Formula & Symmetry & Method & Result \\
\hline
Mn2FeCo9Ge6 & Pmma & ML-r2SCAN & Drude plasma frequency 3.49 eV \\
ZrMn3Si8B48 & Pm & ML-r2SCAN & Drude plasma frequency 1.07 eV \\
rhombohedral Sr4Au2Zn & R-3m & ML-r2SCAN & Drude plasma frequency 3.11 eV \\
orthorhombic Ca2Pt4Zn3 & Cmce & ML-r2SCAN & Drude plasma frequency 3.50 eV \\
tetragonal V5Cr4Y & P4/mmm & ML-r2SCAN & Drude plasma frequency 3.44 eV \\
RhPdZnAl & P4mm & ML-r2SCAN & Drude plasma frequency 5.49 eV \\
orthorhombic La3Al2Ag2Ge2Au2 & Immm & ML-r2SCAN & Drude plasma frequency 2.89 eV \\
tetragonal Ca2AgAl7 & P4mm & ML-r2SCAN & Drude plasma frequency 4.06 eV \\
trigonal Hf4Co2Pt3 & P-3m1 & ML-r2SCAN & Drude plasma frequency 2.63 eV \\
rhombohedral Y2PtAs & R32 & ML-r2SCAN & Drude plasma frequency 2.36 eV \\
tetragonal Mg2Pt7ZnBi3 & I-4m2 & ML-r2SCAN & Drude plasma frequency 3.58 eV \\
Li6ZnCu2Ge3 & Cmcm & ML-r2SCAN & Drude plasma frequency 4.92 eV \\
monoclinic Ti2GeSi & P2_1/m & ML-r2SCAN & Drude plasma frequency 2.29 eV \\
rhombohedral ScNi4Sn2 & R-3m & ML-r2SCAN & Drude plasma frequency 4.04 eV \\
HfRh5In4 & P4/mmm & ML-r2SCAN & Drude plasma frequency 3.87 eV \\
cubic V6ZnPt & Pm-3n & ML-r2SCAN, from the Fermi surface & directionally averaged Drude plasma energy 2.57 eV \\
rhombohedral Ti2Mn8Ge2Rh & R3m & ML-r2SCAN & Drude plasma frequency 1.60 eV \\
orthorhombic Y2Ni3Nb5 & Ibam & ML-r2SCAN & Drude plasma frequency 2.50 eV \\
La6NiIr2Pd2Rh4 & Immm & ML-r2SCAN & Drude plasma frequency 2.65 eV \\
rhombohedral Sb3As3Pd8 & R-3m & ML-r2SCAN & Drude plasma frequency 3.89 eV \\
rhombohedral Hf3ZrSb2P2 & R-3m & ML-r2SCAN & Drude plasma frequency 2.83 eV \\
trigonal CuMg9Rh3 & P-3m1 & ML-r2SCAN & Drude plasma frequency 4.90 eV \\
monoclinic Sr15Sn6Sb10Te4 & C2/m & ML-r2SCAN+rVV10 & Drude plasma frequency 1.02 eV \\
rhombohedral V2B2C & R-3m & ML-r2SCAN & Drude plasma frequency 4.85 eV \\